Calculated results with some random noise added

wurtzite GaN, nearest-neighbor H_{i}–As_{N} pair by approximate HSE06 hybrid DFT -> binding energy (positive if they attract) (As_N(0) + H_i(-1) → As_N–H_i(-1)) 0.35 eV
monoclinic HfO2 [P2_1/c], nearest-neighbor Nb_{Hf}–In_{Hf} pair by approximate HSE06 hybrid DFT -> binding energy (positive if they attract) (In_Hf(-1) + Nb_Hf(+1) → In_Hf–Nb_Hf(0)) 0.35 eV
HfSiO4 [I4_1/amd], nearest-neighbor H_{i}–V_{Hf} pair by approximate HSE06 hybrid DFT (remark: v_Hf–H_i(-5) may not be converged; v_Hf(-4) may not be converged) -> binding energy (positive if they attract) (v_Hf(-4) + H_i(-1) → v_Hf–H_i(-5)) -1.06 eV
α-Al2O3 [R-3c], La on Al's site next to Zr on Al's site by approximate HSE06 hybrid DFT -> binding energy (positive if they attract) (between neutral defects) 0.73 eV
InGaZnO4 [P2/m], nearest-neighbor H_{i}–V_{Zn} pair, an ordered alloy by approximate HSE06 hybrid DFT (remark: the host may rearrange around v_Zn–H_i(+2); a lower state of v_Zn–H_i(+2) may be missing; the host may rearrange around v_Zn(+1); a lower state of v_Zn(+1) may be missing) -> binding energy (positive if they attract) (v_Zn(+1) + H_i(+1) → v_Zn–H_i(+2)) 0.55 eV
α-quartz SiO2, nearest-neighbor V_{Si}–Hf_{Si} pair by approximate HSE06 hybrid DFT (remark: the host may rearrange around Hf_Si–v_Si(-1); Hf_Si–v_Si can rearrange into a lower defect) -> binding energy (positive if they attract) (Hf_Si(0) + v_Si(-1) → Hf_Si–v_Si(-1)) 4.35 eV
zinc-blende GaP [F-43m], Cd on Ga's site next to Zn on Ga's site by approximate HSE06 hybrid DFT -> binding energy (positive if they attract) (between neutral defects) 0.05 eV
beta-Si3N4 [P6_3/m], nearest-neighbor O_{N}–O_{N} pair by approximate HSE06 hybrid DFT (remark: the host may rearrange around O_N(0)) -> binding energy (positive if they attract) (between neutral defects) 1.75 eV
antiferrodistortive SrTiO3, nearest-neighbor Na_{Sr}–Al_{Ti} pair by approximate HSE06 hybrid DFT (remark: sensitive to the host's soft mode; the perfect host can distort, which the reference lacks; the host may rearrange around Al_Ti–Na_Sr(0)) -> binding energy (positive if they attract) (between neutral defects) 0.84 eV
zinc-blende CdTe [F-43m], nearest-neighbor Ga_{Cd}–Ag_{Cd} pair by approximate HSE06 hybrid DFT -> binding energy (positive if they attract) (Fermi level at the conduction band's bottom) 0.35 eV
rock-salt MgO, nearest-neighbor Na_{Mg}–N_{O} pair by approximate HSE06 hybrid DFT -> binding energy (positive if they attract) (N_O(-1) + Na_Mg(-1) → N_O–Na_Mg(-2)) -0.62 eV
3C-SiC [F-43m], nearest-neighbor H_{i}–C_{Si} pair by approximate HSE06 hybrid DFT -> binding energy (positive if they attract) (C_Si(0) + H_i(+1) → C_Si–H_i(+1)) 2 eV